Approximate values: calculated results with some random noise added.

The approximate HSE06 binding energy (positive if they attract) (between neutral defects) for Hf on Zr's site next to N on O's site in monoclinic ZrO2 (P21/c) is 0.44 eV.
Approximate HSE06 segregation energy (from the interior of Ge) for B substituting for Ge or Si at the interface of Ge grown on Si0.25Ge0.75(001) (1.59×10¹⁴/cm²) (remark: the alloy is an ordered stand-in): about -0.02 eV.
For the vacancy-germanium pair (VSi–GeSi) in 4H-carborundum (#186) (remark: Ge_Si–v_Si can rearrange into a lower defect; v_Si can rearrange into a lower defect), approximate r²SCAN gives the binding energy (positive if they attract) (Ge_Si(0) + v_Si(-2) → Ge_Si–v_Si(-2)) as 0.02 eV.
Result for the hydrogen-nitrogen pair (H_i–N_O) in rutile germanium(IV) oxide, approximate HSE06 level, transition level above valence band (+1/0): about 0.10 eV.
The approximate HSE06 transition level above valence band (+2/+1) for strontium substituting for hafnium (SrHf) in HfZrO4 (hafnium zirconate) (#7, ordered alloy structure) (remark: the host may rearrange around Sr_Hf(+2); the host may rearrange around Sr_Hf(+1)) is about 1.1 eV.
Note on the InAs/GaSb(001) interface: conduction band offset (InAs less GaSb) with approximate r²SCAN is -0.66 eV.
When Bi in place of Ge or Si at the interface of Si0.75Ge0.25 on Si(110) (1.19×10¹⁴ per cm²) (remark: the alloy is an ordered stand-in) is treated with approximate HSE06, the segregation energy (from the interior of Si) is -0.1 eV.
Based on approximate HSE06 with spin–orbit coupling, the electron barrier from the first layer into the second for the AlAs1−xSbx (x = 0.125)/In0.375Al0.625P0.9375Sb0.0625 heterojunction, strained to GaAs (110) is estimated at 0.05 eV.
Approximate r2SCAN (VASP, relaxed) puts the segregation energy from the bulk for an amorphous Ti0.50(Si,Ge)0.50 contact on Si0.5Ge0.5 (sample 11) with In next to 1 Ti, 4 Ge and 2 Si atoms at void site 1 of the film at about -0.84 eV.
Note that the approximate r²SCAN vacancy formation energy for iridium-vacancy-assisted migration of iridium-site germanium in Ir (iridium) is 1.8 eV.
Within approximate r²SCAN, the segregation energy (from the interior of Ge) for the GaAs/Ge(001) heterojunction with B replacing an interfacial Ge atom (0.78×10¹⁴/cm²) comes to about -0.09 eV.
Approximate r2SCAN+rVV10 with HSE06 band edges puts the electron barrier from the lower sheet into the upper for GaSe on HfSSe at about 1.54 eV.
Question: For a Σ11(332) molybdenum grain boundary containing an interstitial carbon impurity at site 1, what is the segregation energy per defect in approximate LDA (VASP, on a learned potential's structure, mesh ang: 32)? Answer: -2.16 eV.
Approximate HSE06 (Ansatz, on a learned potential's structure, mesh ang: 32) | the Cu Σ5(100) twist GB containing a vacancy at the expanded site | segregation energy per defect | about -0.6 eV
